Estimates, from a fitted model

For each compound: ML-estimated band-gap energy [electron volts]; ML-estimated modulus of rigidity [GPa]; ML-estimated thermal conductivity [W/(m K)]; ML-estimated melting temperature [K]
Sr₀.₂₅Ba₀.₇₅AlPO₅ = 7.20 46.9 2.27 1700
SnTl₂Sb₂Se₆ = 0.90 12.8 0.484 746
CrSeBr (chromium selenide bromide) (#59) = 1.34 16.2 4.21 1134
Na2As2Se5 = 1.81 9.3 0.93 626
Zn₀.₉₃Mg₀.₀₇O = 3.39 43.7 16.2 1999
NaAl3Te5 = 2.39 11.2 1.30 1035
HgKAsSe₃ = 1.87 10.1 0.497 726
KSiRhS₄ = 1.87 16.7 2.14 1137
Ge0.75Si0.25As = 0.96 26.4 7.8 924
Cu₄Cs₄Si₁₉ = 1.13 33.7 11.1 1107
KCl₀.₉Br₀.₁ = 7.95 9.1 3.65 989
Na2CdSn2S6 = 2.61 10.9 1.16 895
La₀.₉₈Ce₀.₀₂I₃ = 3.24 12.1 0.66 1056
Zn₃TaMgYO₈ = 4.02 64 2.69 1836
As₀.₉₂Cr₀.₀₈MoO₅ = 2.25 28.9 2.72 994
K₂Se₂O₇ = 4.60 11.1 1.51 661
Cs₃PMo₀.₃W₂.₇O₁₃ = 3.14 26.5 1.15 1149
O0.94Te0.06 = 2.90 8.1 1.94 280
EuV2BO8 = 3.00 44.3 3.89 1481
Cu₂.₀₇Zn₁.₀₆Ge₀.₈₆Si₀.₁S₀.₀₂Se₃.₉₈ = 1.44 28.6 2.49 1149
LaBTe₃ = 1.12 15.0 0.99 1230
Pt₃Lu₂K₂O₁₀ = 1.73 62 3.74 1695
TbSBr = 3.38 16.8 1.66 1481
HgNdKSe₃ (#63) = 2.33 16.4 0.74 1213